formula, space group, system, method, remark, result
85.2Lu2O3-14.8SiO2 glass (mol%), -, -, ML-r2SCAN with HSE06's shift, a learned potential made the glass; this method failed a lab check, predicted Tauc gap 5.09 eV
RbCuAu2Se2, #12, -, ML-r2SCAN+rVV10, -, mean electron mass 0.38 electron masses
monolayer MoS2 on NbS2, -, -, ML-r2SCAN+rVV10, -, unrelaxed work of separation 0.32 J/m²
Pm-3m KMgF3(100) on P21/c LaVO4(001), -, -, ML-r2SCAN+rVV10 with HSE06 band edges, -, valence offset (film less substrate) -1.50 eV
Rb6Zr3In14Te6As16, #34, -, ML-HSEsol, -, electronic permittivity 8.5
GaP1−xSbx (x = 0.6875)/AlAs1−xSbx (x = 0.8125) heterojunction on a (110) InP substrate, -, -, ML-HSE06 with spin–orbit coupling, this method failed a lab check, hole barrier from the first layer into the second 0.18 eV
InAs/AlAs0.25P0.3125Sb0.4375 heterojunction on a (001) InP substrate, -, -, ML-HSE06 with spin–orbit coupling, this method failed a lab check, electron barrier from the first layer into the second 0.86 eV
MgPd2Au2, #12, -, ML-r2SCAN, -, plasma frequency 6.02 eV
Mg2ZrBe3RuPt, #216, -, ML-r2SCAN, -, electronic permittivity 19.7
TaNbInBiO8, Pm, -, ML-r2SCAN, -, mean electron mass 1.13 electron masses
amorphous Si35Se52S13, -, -, an ML model of a learned potential, -, density 2.76 g/cm³
La3PrS6, #36, Pr(La) defect, ML-DD-RSH-CAM, further charges may be stable; 4f levels left out, transition level above valence band (+1/0) 0.36 eV
"amorphous SiO2/HfO2 with an oxide layer of Bi, at 3.6×10¹⁴ cations/cm²", -, -, ML-r2SCAN, a learned potential made the glass; this method failed a lab check; the HfO2 is largely crystalline, threshold shift -0.719 V
Ba2MgNbO6, #12, -, ML-r2SCAN, -, energy of formation -2.96 eV per atom
1L WS2/RuAl(110), -, -, ML-r2SCAN+rVV10 with HSE06 band edges, this method failed a lab check, electron barrier 0.84 eV
Mn9As2Se6, #25, S(i) defect, "an ML model of the study of a defect (r2SCAN, against HSE06's band edges, with one trapped carrier's self-interaction removed)", further charges may be stable, "defect's formation energy in mid-gap, under the growth that favours it 1.75 eV"
Cs2NaCuS7, #14, temperature: 300, ML-r2SCAN+rVV10, -, mean lattice thermal conductivity with one isotope of each element at 300 K by the Boltzmann equation in r2SCAN 0.48 W/(m K)
PdTeO2, #166, -, ML-r2SCAN, -, plasma frequency 4.65 eV
Co72Te18Ni10 glass, -, -, ML-r2SCAN, a learned potential made the glass, formation energy 0.12 eV/atom
K3(CO3)F, R-3c, -, ML-HSE06, -, electronic permittivity 2.13
HfZn2 on Si(111), -, -, ML-r2SCAN with HSE06 band edges, this method failed a lab check, electron barrier 0.37 eV
Cs4La6LuSn2Au10, P-3m1, -, ML-r2SCAN, -, predicted band gap 0.00 eV
Cd2Se3S, P21, -, ML-r2SCAN+rVV10, -, shear modulus 23.1 GPa
LaS/CdZnTe2(001), -, -, ML-r2SCAN, -, interface energy -0.15 J/m²